crystal	space group	system	functional	work function [eV]
SiMo2Tc	Fm-3m	(331) surface	ML-r²SCAN	4.48